Estimated by a model fitted to DFT

formula, method, work of interfacial separation [J m⁻²]
BaAg2(011) on NbTe4(100), ML-estimated r2SCAN+rVV10, 1.15